Estimated by a model fitted to DFT

With ML-predicted HSE06, we obtain for the nearest-neighbour pair of the Re-on-Si substitution and a single O interstitial in alpha-quartz SiO2 (remark: shallow levels aren't counted) a +3/+2 ionization level above the VBM of 0.05 eV. Calculations on a complex of Se on the Si sublattice and the F interstitial at nearest-neighbour separation in 4H-SiC [P63mc] with estimated HSE06 yield a stabilization energy of the pair in Se_Si(+2) + F_i(-1) → Se_Si–F_i(+1) of 1.28 eV. Calculations on As on N's site next to interstitial Ni in wurtzite GaN with ML-HSE06 yield a binding energy with the Fermi level at the valence band's top of -0.02 eV. With surrogate HSE06, we obtain for the first-neighbour pair formed by the Mg-on-Hf substitution and Be substituting for Hf in monoclinic HfO2 a binding energy (attraction positive) for Be_Hf(-2) + Mg_Hf(-2) → Be_Hf–Mg_Hf(-4) of -0.53 eV.